Estimates, from a fitted model

Columns: ML-estimated formation enthalpy [eV per atom]; ML-estimated bulk modulus [gigapascals]; ML-estimated Debye temperature [K]; ML-estimated polycrystalline Young's modulus [GPa]
Ge3H2O7: -1.7 87 531 142
Li$_{2}$TiS$_{3}$: -1.5 49.6 389 78
NaZnN: -0.23 80 461 128
CoPd0.292Hg2.628: 0.03 82 172 78
La$_{3}$CoC$_{2}$Br$_{2}$ [#62]: -1.1 57 234 69
SbF$_{5}$: -2.3 14.2 234 34.3
ZrGd$_{2}$: -0.08 47.0 204 65
ScAlCo$_{2}$: -0.50 157 556 238